Estimated by a model fitted to DFT

- alpha-Al2O3 (space group R-3c), Cl_O-Ge_Al complex: ML-HSE06 (remark: shallow levels aren't counted) (+2/0) level measured from the valence band maximum 4.91 eV
- 2H-AlN, complex of substitutional C on the N sublattice and a N interstitial: surrogate HSE06 (remark: shallow levels aren't counted) ε(+3/+2) above the valence band maximum 0.46 eV
- HfO2 (space group Pca21), nearest-neighbour configuration of one H atom in an interstitial position and Br occupying one O site: surrogate HSE06 (remark: shallow levels aren't counted) transition level above valence band (+2/0) 3.78 eV
- 4H-SiC (space group P63mc), P_Si-Li_i complex: ML-HSE06 (remark: shallow levels aren't counted) transition level above valence band (+2/0) 2.4 eV
- diamond-cubic Ge (space group Fd-3m), Te on Ge's site next to interstitial C: estimated HSE06 (remark: shallow levels aren't counted) +2/+1 charge-state transition energy above the VBM 0.2 eV
- monoclinic ZrO2 (space group P21/c), nearest-neighbor pair of La in place of one Zr atom and substitutional As on the Zr sublattice: ML-estimated HSE06 (remark: shallow levels aren't counted) ε(+1/0) above the valence band maximum 0.78 eV
- zincite (ZnO), Re substituting for Zn beside substitutional In on the Zn sublattice: ML-predicted HSE06 (remark: shallow levels aren't counted) ε(+3/+2) above the valence band maximum 1.52 eV
- h-BN (space group P63/mmc), Ca on the B sublattice and interstitial K side by side: ML-estimated HSE06 (remark: shallow levels aren't counted) transition level for +2/+1 relative to the VBM 0.34 eV